Predictions of a model fitted to DFT for possibly hypothetical materials (not calculations).

We ran ML-r²SCAN+U on Ba2Zn(PO4)2 (space group C2/m, No. 12) (remark: without LO-TO splitting) and found that its highest zone-center phonon frequency is 1120 cm⁻¹.
We ran ML-RPBE on a (0 0 1)-oriented surface of C7H16N6O3 (space group P-1, No. 2) and found that its adsorption energy of C by RPBE is 4.8 eV.
When CdSc2SnO6 (space group R3, No. 146) is calculated with ML-DFT (r2SCAN), the bulk modulus is 170 GPa.
We ran ML-r²SCAN with HSE06 band edges on magnesium on the gallium site in GaAlO3 (space group C2/m, No. 12) (remark: further charges may be stable) and found that its transition level above valence band (0/-1) is 1.5 eV.
When sodium on the barium site in hexagonal perovskite Ba3MgSb2O9 (in the growth limit that most favours this defect) is calculated with ML-r²SCAN with HSE06 band edges (remark: further charges may be stable), the formation energy with Fermi level in mid gap is 0.6 eV.
When a (11-23)-oriented surface of Ca2La3 (space group R-3m, No. 166) is calculated with ML-DFT (r2SCAN), the surface energy is 0.6 J/m².
When the amorphous alumina–Pd3Hf interface, with 2 O/nm² at the interface is calculated with ML-DFT (r2SCAN) (remark: a learned potential made the glass; this method failed a lab check), the effective work function is 4.7 eV.
When zirconium triselenide monolayer on a ruthenium aluminide (110) electrode is calculated with ML-r²SCAN+rVV10 with HSE06 band edges (remark: this method failed a lab check), the electron barrier is 0.2 eV.
We ran ML-DFT (r2SCAN) on CoPd3N2 (space group Ibam, No. 72) and found that its plasma frequency is 3.1 eV.
When Ru on Ta's site in Li3TaO4 (space group C2/c) is calculated with ML-DD-RSH-CAM (remark: further charges may be stable), the transition level above valence band (0/-1) is 3.7 eV.
When KDy3S4 (space group P63/mmc, No. 194) is calculated with ML-DFT (r2SCAN), the plasma frequency is 3.4 eV.
When Ba3SrNb2O9 (space group P-3m1, No. 164) is calculated with ML-hybrid DFT (HSE06), the electronic permittivity is 4.1.